Surrogate-model predictions

tetragonal Sn(100) on cubic VH$_2$(110) / ML-r2SCAN+rVV10 / work of separation: 1.53 J/m²
1T'-MoTe$_2$(001) on B2 ErMg(110) / ML-r2SCAN+rVV10 / work of separation: 1.67 J/m²
P4/mbm Nb3B2(100) on Pmn21 Cu2ZnSiS4(110) / ML-r2SCAN+rVV10 (remark: this method failed a lab check: work of separation) / work of separation: 2.54 J/m²
orthorhombic CuTe(001) on orthorhombic Cu$_2$GeTe$_3$(010) / ML-r2SCAN+rVV10 / work of separation: 0.25 J/m²
cubic Nb$_3$Sn(110) on hexagonal Pt$_2$B(0001) / ML-r2SCAN+rVV10 / work of separation: 4.63 J/m²
Cmcm Zr3AlN(010) on Pnma SrNbO3(100) / ML-r2SCAN+rVV10 / work of separation: 2.63 J/m²
fcc Ni(111) on orthorhombic RuGa$_2$(010) / ML-r2SCAN+rVV10 (remark: this method failed a lab check: work of separation) / work of separation: 3.54 J/m²
β-Mo$_2$N(001) on CsCl-type NdZn(100) / ML-r2SCAN+rVV10 / work of separation: 2.94 J/m²
Fm-3m CoSi2(110) on Pnnm Pd2B(101) / ML-r2SCAN+rVV10 / work of separation: 3.34 J/m²
Fm-3m Co2MnAl(100) on Cmcm YSi(001) / ML-r2SCAN+rVV10 / work of separation: 2.97 J/m²
tetragonal TaMoN(001) on orthorhombic Nb$_3$B$_4$(001) / ML-r2SCAN+rVV10 / work of separation: 2.59 J/m²
pyroxene-type BiGaO$_3$(100) on tetragonal K$_2$PdCl$_4$(001) / ML-r2SCAN+rVV10 / work of separation: 0.39 J/m²